Machine-learning estimates for materials that may not exist (not calculations):

| crystal | symmetry | functional | root mean square (RMS) electron velocity on the Fermi surface [×10⁵ m/s] |
|---|---|---|---|
| rhombohedral Cu2Cr3HfSe8 | No. 166 | ML-r2SCAN | 3.1 |